Estimates, from a fitted model

# ML-estimated a-axis length [angstroms]; ML-estimated characteristic Debye temperature [K]; ML-estimated thermal conductivity [W/(m K)]
Ba0.66Eu0.34S (Fm-3m) = 6.054 240 2.1
Tl2OBr6 (P4/mnc) = 8.55 110 0.46
CPb3 (Pm-3m) = 5.321 120 10
LuIr2Si (P63/mmc) = 6.164 280 13
Li2PdGa (F-43m) = 6.042 290 79
Ta1.15Nb0.85CoO6 (P42/mnm) = 4.713 480 2.5
EuAg1.638Au0.182Sb2 (P4/nmm) = 4.839 160 5.5
Cs0.99Rb0.01BrO3 (R3m) = 6.65 190 0.9
TlYS2 (R-3m) = 3.982 230 1.5
TbGaMoO6 (P-3) = 5.440 420 2.6
Y0.85Tb0.15 (P63/mmc) = 4.079 220 10
MnPd2Pt3As (P4/mmm) = 3.750 240 17
Sr2CoBrO3 (P4/nmm) = 3.928 310 2.5
Co0.55Cu0.45Pt3 (Pm-3m) = 3.891 280 48
Ba17Yb16Mg8Pt4O57 (I4/m) = 10.05 360 2.1
Zr0.5Al0.5Ru (Pm-3m) = 5.802 410 37
NNi2H2 (P6/mmm) = 3.941 460 26
Ce0.9808Bi0.0192O2 (I41/amd) = 5.489 450 10
Al2V3H3S9 (P63/m) = 7.01 360 2.7
PrPd2O2 (I4/mmm) = 4.234 290 17
Y2Cu17 (R-3m) = 7.32 340 64
Si2S (I4/mmm) = 3.854 420 16
CaPtSn (F-43m) = 7.05 210 24
BeNiH3 (Pm-3m) = 3.205 650 41
P2Pt5Rh (I4/mcm) = 6.127 220 8
TaFe2O4 (Fd-3m) = 7.92 390 2.6
Dy2Ni1.94Cd0.94Zn0.06 (P4/mbm) = 7.48 240 19
TmSiMn6Ge5 (P6/mmm) = 5.139 470 3.7
Sn2Ta3 (P4/mbm) = 7.88 260 7.2
CsGdSe2 (R-3m) = 4.271 200 1.4
Ba0.92Ca0.08TiO3 (P4mm) = 3.964 430 3.5
TaVPMo (Pm-3n) = 5.976 440 21